Machine-learning estimates, not calculations

| compound | functional | remark | interfacial work of separation [J/m^2] |
|---|---|---|---|
| Bi$_{2}$Te$_{3}$(0001)/CuCl(110) junction | ML-predicted r2SCAN+rVV10 | - | 0.27 |
| La(111) on a TaB(101) substrate | ML-predicted r2SCAN+rVV10 | this method has passed no lab check, and failed one on pairs that react | 2.99 |
| IrGe(001)/BaPdS$_{2}$(010) junction | ML-predicted r2SCAN+rVV10 | this method failed a lab check: work of separation | 1.37 |
| HfN(100)/BAsO$_{4}$(100) junction | ML-predicted r2SCAN+rVV10 | this method failed a lab check: work of separation | 2.33 |
| Pm-3m LiTl(110) on Pmn21 AgCd2GaS4(100) | ML-predicted r2SCAN+rVV10 | this method failed a lab check: work of separation | 1 |
| Ta$_{2}$N(10$\bar{1}$0)/Sr$_{2}$Si(100) junction | ML-predicted r2SCAN+rVV10 | this method failed a lab check: work of separation | 1.79 |
| HfRu(110)/YSi(010) junction | ML-predicted r2SCAN+rVV10 | - | 2.3 |
| Sb(0001) on a RuO$_{2}$(101) substrate | ML-predicted r2SCAN+rVV10 | this method has passed no lab check, and failed one on pairs that react | 0.77 |
| Fm-3m La(100) on Pm-3m NdCd(110) | ML-predicted r2SCAN+rVV10 | - | 1.82 |
| Hf$_{3}$AlN(001)/NaBr(110) junction | ML-predicted r2SCAN+rVV10 | this method failed a lab check: work of separation | 0.89 |
| SrTl(110)/RbHoS$_{2}$(10$\bar{1}$4) junction | ML-predicted r2SCAN+rVV10 | this method failed a lab check: work of separation | 0.87 |
| CuBr(100)/InVO$_{4}$(011) junction | ML-predicted r2SCAN+rVV10 | - | 0.9 |